Estimated by a model fitted to DFT

Task: estimate the surrogate r2SCAN+rVV10 result for La (111) deposited on BaWO₄ (101) (remark: this method failed a lab check: a work of adhesion's change between two substrates).
Answer: interface separation energy 0.9 J m⁻²

Task: estimate the surrogate r2SCAN+rVV10 result for tetragonal ZrSiS (001)/tetragonal Fe₂B (001).
Answer: work of separation per unit area 2.3 J m⁻²

Task: estimate the surrogate r2SCAN+rVV10 result for Fm-3m NbN(100) on Pm-3n Nb3Au(110).
Answer: work of separation per unit area 3.3 J m⁻²

Q: What does surrogate r2SCAN+rVV10 give for Pnnm CrB4(100) on Pnma AlO2H(100) (remark: this method failed a lab check: work of separation)?
A: The work of separation per unit area is 1.1 J m⁻².

Task: estimate the surrogate r2SCAN+rVV10 result for tetragonal NbRu (101)/orthorhombic BaSi₂O₅ (100) (remark: this method failed a lab check: work of separation).
Answer: work of separation per unit area 1.2 J m⁻²

Task: estimate the surrogate r2SCAN+rVV10 result for hexagonal NbB₂ (0001)/hexagonal CoSn (0001).
Answer: work of separation per unit area 5.4 J m⁻²

Q: What does surrogate r2SCAN+rVV10 give for cubic Bi₂Ru₂O₇ (100)/hexagonal SrAg₅ (112̄1)?
A: The work of separation per unit area is 1.9 J m⁻².

Q: What does surrogate r2SCAN+rVV10 give for Cccm SrGa2Te4(010) on R-3m RbTbS2(0001)?
A: The work of separation per unit area is 0.8 J m⁻².

Q: What does surrogate r2SCAN+rVV10 give for Immm Ti3B4(001) on I4/mcm TlSe(100) (remark: this method failed a lab check: work of separation)?
A: The work of separation per unit area is 2.3 J m⁻².

Task: estimate the surrogate r2SCAN+rVV10 result for Ag (111) deposited on V-terminated V₃Si (111) (remark: this method has passed no lab check, and failed one on pairs that react).
Answer: interface separation energy 2.5 J m⁻²

Task: estimate the surrogate r2SCAN+rVV10 result for cubic LiBr (100)/hexagonal BeO (0001)A.
Answer: work of separation per unit area 0.7 J m⁻²

Task: estimate the surrogate r2SCAN+rVV10 result for trigonal La₂O₃ (0001)/cubic BeS (111)B.
Answer: work of separation per unit area 1.5 J m⁻²